Estimates, from a fitted model

Columns: ML-estimated shear modulus [GPa]; ML-estimated Debye characteristic temperature [kelvin]; ML-estimated compression modulus [GPa]
Co2AgB2 [Cmmm] is 90 477 190
LaSbGe is 37 266 69
Dy2BaIn2O7 is 68 405 140
NbB1.8912N0.0788 [P6/mmm] is 220 839 290
BaNi4Sb10Sn2 is 42 251 77
Cu6Hg5 is 20 166 90
SiNi0.98Rh0.02 [Cmcm] is 80 495 170
Zr3SiC2 is 120 595 170
Ta0.04Nb0.96S0.9 is 90 427 170
Yb2MnCrO7 is 62 414 150
GeC is 160 741 200
Mg3Sb1.4925Ge0.0746Bi0.4229Te0.01 is 15 212 43
Nd0.6Ho0.4 is 19 164 36
Hf3SiC2 is 130 461 200
MoEuNi is 38 233 90
Sr2TmTa3Ga2O14 is 63 397 130